At the ML-DFT (r2SCAN) level, monoclinic BaZr(PO4)2 (C2/m, #12) shows a total integrated IR intensity of 11735 km/mol.

At the ML-DFT (r2SCAN) level, pyrochlore Lu2Sn2O7 shows a total integrated IR intensity of 8184 km/mol.

According to ML-DFT (r2SCAN), monoclinic BAl3O6 (C2/c, #15) has a total integrated IR intensity of 8511 km/mol.

According to ML-DFT (r2SCAN), tetragonal SrBr2 (P42/mnm, #136) has a total integrated IR intensity of 307 km/mol.